Estimated by a model fitted to DFT

Formula; Theory; Remark; Work of separation W_sep [J m-2]
Ti3AlN(100)/MgAl2C2(0001) interface; ML-estimated r2SCAN+rVV10; this method failed a lab check: work of separation; 2.2
cubic TaN(100)/ScSe(100) interface; ML-estimated r2SCAN+rVV10; -; 1.2
NiS(02-21)/Co2FeAl(110) interface; ML-estimated r2SCAN+rVV10; -; 2.7
Tm2O3(110)/GdAlO3(001) interface; ML-estimated r2SCAN+rVV10; -; 2.4
ZnCl2(110)/RbErS2(10-11) interface; ML-estimated r2SCAN+rVV10; -; 0.7
BaHI(001)/Ba2ZrO4(001) interface; ML-estimated r2SCAN+rVV10; -; 0.2
P63/mmc Mg(10-10) on Im-3m Na(110); ML-estimated r2SCAN+rVV10; -; 0.8
Fm-3m Ir2P(110) on Pnma PtSi(101); ML-estimated r2SCAN+rVV10; -; 3.5
Pm-3m YPt3(100) on P63/mmc YSF(10-10); ML-estimated r2SCAN+rVV10; this method failed a lab check: work of separation; 1.5
Pd(111)/CdAs2O6(10-10) interface; ML-estimated r2SCAN+rVV10; this method failed a lab check: work of separation; 1.4
MoP(10-11)/TeO3(0001) interface; ML-estimated r2SCAN+rVV10; this method failed a lab check: work of separation; 4.6
Rh(100)/InSb(100) interface; ML-estimated r2SCAN+rVV10; this method failed a lab check: work of separation; 3
PtAl(111)/Zr5Te6(10-10) interface; ML-estimated r2SCAN+rVV10; -; 2.2
Nb(110) on TaSi2(10−11) (C40 structure); ML-estimated r2SCAN+rVV10; this method has passed no lab check, and failed one on pairs that react; 4
AgMg(110)–TaN-ended tungsten carbide-structured TaN(10−11) interface; ML-estimated r2SCAN+rVV10; this method has passed no lab check, and failed one on pairs that react; 2.4
Fd-3m LiGa(100) on Fd-3m LaNi2(111); ML-estimated r2SCAN+rVV10; -; 2
TiN(001) on MgSiN2(100) (β-NaFeO2 structure); ML-estimated r2SCAN+rVV10; this method failed its lab check; 1.5
Ir(100)/ZrPtGe(100) interface; ML-estimated r2SCAN+rVV10; -; 5.6
NiGe(101)/cubic ZnS(111)B interface; ML-estimated r2SCAN+rVV10; this method failed a lab check: work of separation; 1.2
TaAs2(10-1)/WSe2(0001) interface; ML-estimated r2SCAN+rVV10; this method failed a lab check: work of separation; 0.3
SrMg(100)/cubic CdSe(110) interface; ML-estimated r2SCAN+rVV10; this method failed a lab check: work of separation; 2
Mg(0001)/K2PdCl4(100) interface; ML-estimated r2SCAN+rVV10; this method failed a lab check: work of separation; 0.5
Ce(111) on CaF2(111) (fluorite structure); ML-estimated r2SCAN+rVV10; this method failed a lab check: a work of adhesion's change between two substrates; 0.7
Pd2B(110)/PtSe2(0001) interface; ML-estimated r2SCAN+rVV10; -; 1